Estimates from a network trained on simulations (not calculations):

## PdTa/a-ZrO2, with 2 O/nm² at the interface
ML-r²SCAN results
remark: a learned potential made the glass
ideal work of separation with unrelaxed surfaces: 3.31 J/m2

## amorphous 51.7TiO2-23.1Ta2O5-12.9Y2O3-12.2HfO2 (mol%)
ML-r2SCAN+rVV10 results
remark: a learned potential made the glass
density (d): 6.27 g/cm³

## a-Sc0.6Si0.4O1.7 on top of 1L-WS2
ML-r2SCAN with hybrid band edges results
remark: a learned potential made the glass; this method failed a lab check
ΔEc (Sc0.6Si0.4O1.7 relative to WS2): 2.22 eV

## interface of β-Al0.5In0.25Ga1.25O3 with β-(Al0.125Lu0.875)2O3 on a (001) β-Ga2O3 substrate
an ML model of a dielectric-dependent hybrid + SOC results
remark: this method failed a lab check
ΔEc (β-Al0.25Lu1.75O3 relative to β-Al0.5In0.25Ga1.25O3): 1.53 eV

## amorphous As13Se9Ga6Te72
ML-r2SCAN+D3 results
remark: a learned potential made the glass
formation energy: 0.04 eV/atom

## Ni5Rh3 (1 0 0) surface (Cmmm, orthorhombic)
ML-r²SCAN results
vacuum work function: 4.68 eV

## AgGaP2O7 (P21/c)
ML-HSE06 results
electronic contribution to the dielectric constant: 2.86

## C10H18O7 (P21)
ML-r2SCAN+rVV10 results
estimated Eg: 5.42 eV

## Pbcm PbO(100) on P21/c HfO2(111), fit 2
ML-r2SCAN+rVV10 with HSE06 band edges results
ΔEv (PbO relative to HfO2): 2.11 eV

## Rb2Li2PuSe4 (C2/m, monoclinic)
ML-HSE06 results
estimated Eg: 1.36 eV

## interface of AlPSb (Sb fraction 0.9375) with AlGaSb (Al fraction 0.8125) on a (001) InAs substrate
ML-HSE06 + SOC results
remark: this method failed a lab check
ΔEc (Al0.8125Ga0.1875Sb relative to AlP0.0625Sb0.9375): 0.04 eV

## AuAl2 (111)/1L-ZrSe2 junction
ML-r2SCAN+rVV10 results
work of separation without relaxation: 0.85 J/m2

## In (101)/ZrSi2 (111)
ML-r2SCAN+rVV10 results
remark: this method failed a lab check
interface separation energy: 1.29 J/m2

## Zr3Au on β-Ga2O3(-201)
ML-r2SCAN with HSE06 band edges results
remark: this method failed a lab check
n-type Schottky barrier height: -0.29 eV

## Rh5PdIn6 (Cmmm, orthorhombic)
ML-r²SCAN results
shear modulus: 53 GPa

## NiZn3 (1 0 0) surface (Pmmn, orthorhombic)
ML-r²SCAN results
vacuum work function: 4.68 eV

## NaSbO3/CaHf0.25Sn0.75O3 on LaGaO3(001)
an ML model of a dielectric-dependent hybrid + SOC results
remark: this method failed a lab check
ΔEc (CaHf0.25Sn0.75O3 relative to NaSbO3): 2.63 eV

## Pm-3m Sr3SnO(110) on Pm-3m LaAlO3(110)
ML-r2SCAN+rVV10 results
remark: this method failed a lab check
work of separation per unit area: 0.81 J/m2

## Tb3MgZn3Cu9S13 (R-3, rhombohedral)
ML-HSE06 results
remark: 4f levels left out
estimated Eg: 2.52 eV

## In3Cu/a-HfSiO4
ML-r²SCAN results
remark: a learned potential made the glass
ideal work of separation with unrelaxed surfaces: 0.24 J/m2

## TiCu3BiS5 (P2/m, monoclinic)
ML-r²SCAN results
enthalpy of formation: -0.66 eV/atom

## amorphous silicon titanium oxynitride (Ti/(Si+Ti) = 0.46, N/(N+O) = 0.1)
ML-r2SCAN+rVV10 results
remark: a learned potential made the glass
density (d): 2.97 g/cm³

## ZrAg on InAlAs2(001)
ML-r²SCAN results
interface energy E_int: -0.56 J/m2

## ZnS (111)A (F-43m) on MgAl2Se4 (0001) (R-3m)
ML-r2SCAN+rVV10 results
remark: this method failed a lab check
work of separation per unit area: 0.32 J/m2

## Sc2NbB6 (Pbam, orthorhombic)
ML-r²SCAN results
enthalpy of formation: -0.86 eV/atom

## Pnma TiSi(001) on P63/mmc BN(0001)
ML-r2SCAN+rVV10 with HSE06 band edges results
remark: this method failed a lab check
n-type Schottky barrier height: 2.24 eV

## K3Al3PaS8 (R-3m, rhombohedral)
ML-HSE06 results
estimated Eg: 2.13 eV

## La2Cu3Sn5 (0 2 1) surface (Ibam, orthorhombic)
ML-r²SCAN results
vacuum work function: 3.97 eV

## Na3FeN2 (Ibam, orthorhombic)
ML-r²SCAN results
shear modulus: 33.8 GPa

## HgInAl3As4S (R3m)
ML-HSE06 results
estimated Eg: 1.57 eV

## amorphous Si0.94La0.06O1.558N0.275
an ML model of a learned potential results
mass per unit volume: 2.63 g/cm³

## β-In0.25Ga1.75O3/β-Al1.5In0.5O3 on β-Ga2O3(001)
an ML model of a dielectric-dependent hybrid + SOC results
remark: this method failed a lab check
ΔEv (β-In0.25Ga1.75O3 relative to β-Al1.5In0.5O3): 0.28 eV